Surrogate-model predictions

Calculations on the B_Si–W_Si complex in sinoite (Si₂N₂O) with ML-HSE (remark: shallow levels aren't counted) yield a transition level ε(0/+) measured from the VBM of 2.9 eV.
Calculations on Iᵢ diffusion in Ga₂O₃ (C2/m) (β-phase, q=-1) with surrogate r²SCAN yield a migration barrier of 0.87 eV.
Calculations on an In-for-La substitution neighboring vanadium in an interstitial position in hexagonal La₂O₃ (P3̄m1) with ML-predicted HSE (remark: shallow levels aren't counted) yield a transition level ε(2-/-) measured from the VBM of 4.72 eV.
With ML-estimated HSE, we obtain for interstitial Li next to interstitial Ni in diamond cubic Si (Fd-3m) a pair binding energy for Liᵢ⁺ + Niᵢ⁰ ⇌ (Liᵢ–Niᵢ)⁺ (> 0 is attractive) of 0.08 eV.
Calculations on the Mn_Al–Mn_Al complex in AlN with estimated HSE (remark: shallow levels aren't counted) yield a transition level ε(2-/-) measured down from the CBM of 2.54 eV.
With surrogate HSE, we obtain for the Ca_Hf–Nᵢ complex in monoclinic HfO₂ (remark: shallow levels aren't counted) a transition level ε(3-/-) measured from the VBM of 3.22 eV.
Calculations on Ag on Si's site next to P on Si's site in alpha-quartz SiO2 (P3221) with estimated HSE (remark: shallow levels aren't counted) yield a transition level ε(-/0) measured from the VBM of 2.48 eV.
Calculations on Coᵢ diffusion in GaP (q=+1) with ML-estimated HSE yield a migration barrier of 0.71 eV.
Calculations on the N_O–Nᵢ complex in zircon-type ZrSiO₄ with estimated HSE yield a pair binding energy for EF at midgap (> 0 is attractive) of 1.49 eV.
Calculations on Moᵢ diffusion in Y₃Al₅O₁₂ (Ia3̄d) (garnet, q=+4) with ML-predicted HSE yield a migration barrier of 1.47 eV.
Calculations on the B_Si–P_N complex in β-Si₃N₄ (P6₃/m) with estimated HSE yield a pair binding energy for B_Si⁻ + P_N⁺ ⇌ (B_Si–P_N)⁰ (> 0 is attractive) of 1.94 eV.
Calculations on the Cu_Zn–Re_Zn complex in ZnO with surrogate HSE yield a pair binding energy for Cu_Zn⁰ + Re_Zn²⁺ ⇌ (Cu_Zn–Re_Zn)²⁺ (> 0 is attractive) of 0.3 eV.
With ML-estimated HSE, we obtain for the Cl_O–Mnᵢ complex in cuprite Cu₂O (remark: shallow levels aren't counted) a transition level ε(+/2+) measured from the VBM of 0.08 eV.
With surrogate HSE, we obtain for the In_C–S_C complex in 4H-SiC a pair binding energy for In_C⁻ + S_C⁰ ⇌ (In_C–S_C)⁻ (> 0 is attractive) of 0.28 eV.
Calculations on the Si_Ti–Niᵢ complex in rutile TiO₂ with surrogate HSE yield a pair binding energy for Si_Ti⁰ + Niᵢ⁰ ⇌ (Si_Ti–Niᵢ)⁰ (> 0 is attractive) of 0.31 eV.
Calculations on Ag migration by the interstitial mechanism in Ge (Fd-3m) (diamond-cubic, charge +2) with ML-r²SCAN yield a migration barrier of 0.39 eV.
Calculations on the Si_In–Coᵢ complex in InP with ML-estimated HSE yield a pair binding energy for EF at the VBM (> 0 is attractive) of -0.57 eV.
With surrogate HSE, we obtain for the Mo_W–Ni_W complex in tungstenite (WS₂) (P6₃/mmc) a pair binding energy for Mo_W⁰ + Ni_W⁻ ⇌ (Mo_W–Ni_W)⁻ (> 0 is attractive) of -0.09 eV.
With ML-r²SCAN, we obtain for Y migration by the vacancy mechanism in TiC (Fm-3m) (rock-salt, on C's site, paired with a vacancy of C) a migration barrier of 4.78 eV.
Calculations on the C_O–Ta_Zr complex in ordered Hf₀.₅Zr₀.₅O₂ (Pc) (an ordered alloy) with estimated HSE yield a pair binding energy for Fermi level at the host's own trapped hole's level (> 0 is attractive) of -0.55 eV.
Calculations on the Al_Zn–Feᵢ complex in ZnSe with ML-HSE yield a pair binding energy for neutral defects (> 0 is attractive) of 0.12 eV.
With ML-estimated HSE, we obtain for the I_O–Si_In complex in bixbyite In₂O₃ (Ia3̄) (remark: shallow levels aren't counted) a transition level ε(2+/4+) measured from the VBM of 0.45 eV.
With ML-HSE, we obtain for the As_Si–Mo_Si complex in hafnon (HfSiO₄) (remark: shallow levels aren't counted) a transition level ε(2-/-) measured from the VBM of 5.95 eV.
Calculations on the Si_Ca–Ti_Ca complex in cubic CaF₂ with estimated HSE yield a pair binding energy for Si_Ca²⁻ + Ti_Ca⁰ ⇌ (Si_Ca–Ti_Ca)²⁻ (> 0 is attractive) of 1.23 eV.
With surrogate HSE, we obtain for the Mg_B–Nb_B complex in hexagonal BN a pair binding energy for neutral defects (> 0 is attractive) of 2.71 eV.
With surrogate HSE, we obtain for the Zn_Mo–Zn_Mo complex in 2H-MoS₂ (remark: shallow levels aren't counted) a transition level ε(3-/2-) measured down from the CBM of 0.33 eV.
Calculations on C on O's site next to interstitial Cu in α-Al2O3 (R-3c) with surrogate HSE (remark: shallow levels aren't counted) yield a transition level ε(3+/4+) measured down from the CBM of 6.2 eV.
With ML-HSE, we obtain for the Sc_Ge–V_O complex in alpha-quartz GeO₂ a pair binding energy for Sc_Ge⁻ + V_O²⁺ ⇌ (Sc_Ge–V_O)⁺ (> 0 is attractive) of 2.17 eV.
With estimated HSE, we obtain for P on Be's site next to Zn on Be's site in wurtzite BeO (P63mc) a pair binding energy for P_Be⁻ + Zn_Be⁰ ⇌ (P_Be–Zn_Be)⁻ (> 0 is attractive) of 0.58 eV.
Calculations on N on Te's site next to Sb on Zn's site in ZnTe (F-43m) with ML-predicted HSE (remark: shallow levels aren't counted) yield a transition level ε(2-/-) measured from the VBM of 1.75 eV.
With surrogate HSE, we obtain for the C_Mg–C_O complex in MgO a pair binding energy for C_Mg²⁺ + C_O⁰ ⇌ (C_Mg–C_O)²⁺ (> 0 is attractive) of 3.33 eV.
With estimated HSE, we obtain for the Sc_Ga–Nᵢ complex in GaSb a pair binding energy for Sc_Ga⁰ + Nᵢ⁻ ⇌ (Sc_Ga–Nᵢ)⁻ (> 0 is attractive) of 0.33 eV.